# A fitted model's guesses for real and hypothetical materials

Crystal  Functional  Remark  Electron barrier height [eV]
Lu5Si3 in contact with Ge (001)  ML-r2SCAN with HSE06 band edges  this method failed a lab check  0.27